# Neural-network predictions for materials that may not exist (not calculations)

ML-r²SCAN+rVV10 run on Ba–Sb–Se–S glass (24 at.% Ba, 5 at.% Sb, 7 at.% Se and 64 at.% S) (remark: a learned potential made the glass) finished: formation energy per atom (E_form) = -1.0 eV atom⁻¹
ML-r²SCAN+rVV10 run on yttrium silicon titanium hafnium oxide glass (Si/(Y+Si+Ti+Hf) = 0.18, Ti/(Y+Si+Ti+Hf) = 0.14, Hf/(Y+Si+Ti+Hf) = 0.08) (remark: a learned potential made the glass) finished: formation energy per atom (E_form) = -3.6 eV atom⁻¹
ML-r²SCAN+rVV10 run on SiHfON glass (22.7 at.% Si, 13.3 at.% Hf, 48 at.% O and 16 at.% N) (remark: a learned potential made the glass) finished: formation energy per atom (E_form) = -2.7 eV atom⁻¹
ML-r²SCAN+rVV10 run on zirconium hafnium boron oxide glass (Hf/(Zr+Hf+B) = 0.36, B/(Zr+Hf+B) = 0.14) (remark: a learned potential made the glass) finished: formation energy per atom (E_form) = -3.6 eV atom⁻¹
ML-r2SCAN meta-GGA run on Fe–Hf–Zr–B glass (46 at.% Fe, 9 at.% Hf, 4 at.% Zr and 41 at.% B) (remark: a learned potential made the glass) finished: formation energy per atom (E_form) = -0.2 eV atom⁻¹
ML-r²SCAN+rVV10 run on Sn-Si-O glass (cation ratio Sn:Si = 78:22) (remark: a learned potential made the glass) finished: formation energy per atom (E_form) = -2.0 eV atom⁻¹
ML-r²SCAN+rVV10 run on Ge–Si–Te glass (39 at.% Ge, 17 at.% Si and 44 at.% Te) (remark: a learned potential made the glass) finished: formation energy per atom (E_form) = 0.1 eV atom⁻¹
ML-r²SCAN+rVV10 run on aluminum boron sodium silicon oxide glass (B/(Al+B+Na+Si) = 0.25, Na/(Al+B+Na+Si) = 0.13, Si/(Al+B+Na+Si) = 0.13) (remark: a learned potential made the glass) finished: formation energy per atom (E_form) = -2.9 eV atom⁻¹
ML-r²SCAN+rVV10 run on niobium gallium titanium oxide glass (Ga/(Nb+Ga+Ti) = 0.09, Ti/(Nb+Ga+Ti) = 0.03) (remark: a learned potential made the glass) finished: formation energy per atom (E_form) = -2.8 eV atom⁻¹
ML-r²SCAN+rVV10 run on HfSiScON glass (28.7 at.% Hf, 4.1 at.% Si, 1.4 at.% Sc, 61.8 at.% O and 3.9 at.% N) (remark: a learned potential made the glass) finished: formation energy per atom (E_form) = -3.5 eV atom⁻¹
ML-r²SCAN+rVV10 run on amorphous C71Si13N16 at 2.196 g/cm³ (remark: a learned potential made the glass) finished: formation energy per atom (E_form) = 0.2 eV atom⁻¹
ML-r²SCAN+rVV10 run on amorphous Ge15Se46Te39 (remark: a learned potential made the glass) finished: formation energy per atom (E_form) = 0.0 eV atom⁻¹
ML-r2SCAN meta-GGA run on amorphous Fe75B12P13 (remark: a learned potential made the glass) finished: formation energy per atom (E_form) = -0.1 eV atom⁻¹
ML-r²SCAN+rVV10 run on aluminum zinc hafnium oxide glass (Zn/(Al+Zn+Hf) = 0.37, Hf/(Al+Zn+Hf) = 0.1) (remark: a learned potential made the glass) finished: formation energy per atom (E_form) = -2.8 eV atom⁻¹
ML-r²SCAN+rVV10 run on yttrium zirconium silicon oxide glass (Zr/(Y+Zr+Si) = 0.15, Si/(Y+Zr+Si) = 0.06) (remark: a learned potential made the glass) finished: formation energy per atom (E_form) = -3.8 eV atom⁻¹
ML-r²SCAN+rVV10 run on W–Si–C glass (17 at.% W, 9 at.% Si and 74 at.% C, 2.551 g/cm3) (remark: a learned potential made the glass) finished: formation energy per atom (E_form) = 0.5 eV atom⁻¹
ML-r²SCAN+rVV10 run on SiSrON glass (28.2 at.% Si, 12.1 at.% Sr, 42.4 at.% O and 17.3 at.% N) (remark: a learned potential made the glass) finished: formation energy per atom (E_form) = -2.5 eV atom⁻¹
ML-r2SCAN meta-GGA run on glassy Fe–Ge–B (79 at.% Fe, 8 at.% Ge and 13 at.% B) (remark: a learned potential made the glass) finished: formation energy per atom (E_form) = 0.0 eV atom⁻¹
ML-r²SCAN+rVV10 run on silicon zirconium oxide glass (Si₀.₇₂Zr₀.₂₈O₂) (remark: a learned potential made the glass) finished: formation energy per atom (E_form) = -3.1 eV atom⁻¹
ML-r²SCAN+rVV10 run on glassy Sn–Ge–Sb (74 at.% Sn, 13 at.% Ge and 13 at.% Sb) (remark: a learned potential made the glass) finished: formation energy per atom (E_form) = 0.2 eV atom⁻¹
ML-r²SCAN+rVV10 run on Bi–Si–Se glass (47 at.% Bi, 35 at.% Si and 18 at.% Se) (remark: a learned potential made the glass) finished: formation energy per atom (E_form) = 0.0 eV atom⁻¹
ML-r²SCAN+rVV10 run on zirconium silicon lanthanum hafnium oxide glass (Si/(Zr+Si+La+Hf) = 0.16, La/(Zr+Si+La+Hf) = 0.04, Hf/(Zr+Si+La+Hf) = 0.02) (remark: a learned potential made the glass) finished: formation energy per atom (E_form) = -3.6 eV atom⁻¹
ML-r²SCAN+rVV10 run on silicon tin aluminum oxide glass (Sn/(Si+Sn+Al) = 0.42, Al/(Si+Sn+Al) = 0.12) (remark: a learned potential made the glass) finished: formation energy per atom (E_form) = -2.4 eV atom⁻¹
ML-r²SCAN+rVV10 run on amorphous Al44Cu34Ca22 oxide (remark: a learned potential made the glass) finished: formation energy per atom (E_form) = -2.7 eV atom⁻¹